Estimated by a model fitted to DFT

## β-Ga2O3, substitutional Ba on the Ga sublattice next to Cl at an O site
ML-estimated HSE06 results
binding energy (attraction positive) for Ba_Ga(-1) + Cl_O(+1) → Ba_Ga–Cl_O(0): 0.69 eV

## α-Al2O3, Fe on Al's site next to N on O's site
ML-HSE06 results
remark: shallow levels aren't counted
ε(+3/+2) above the valence band maximum: 0.92 eV

## monoclinic ZrO2, In on the Zr sublattice immediately neighbouring substitutional Ga on the Zr site
ML-predicted HSE06 results
remark: shallow levels aren't counted
energy of the +1/0 transition above the valence band top: 0.42 eV

## monoclinic HfO2 [P21/c], nearest-neighbor pair of an extra, interstitial Li atom and Si at a Hf site
ML-HSE06 results
binding energy (positive if they attract) (Si_Hf(-1) + Li_i(+1) → Si_Hf–Li_i(0)): 1.08 eV

## w-AlN, first-neighbour pair formed by the Ta-on-Al substitution and Ti on the Al sublattice
ML-HSE06 results
remark: shallow levels aren't counted
transition level above valence band (+2/+1): 3.21 eV

## 3C-SiC, substitutional silver on the silicon sublattice next to oxygen in place of one silicon atom
ML-estimated HSE06 results
fixed-charge binding energy (q = 0): 2.2 eV

## BAs [F-43m], Pd migration by the interstitial mechanism, zinc-blende, charge 0
ML-predicted HSE06 results
kinetic barrier to long-range diffusion: 1.08 eV

## Si [Fd-3m], vacancy-mediated Se diffusion, diamond-cubic, on Si's site, paired with a vacancy of Si, charge -1
estimated r2SCAN results
migration barrier: 1.63 eV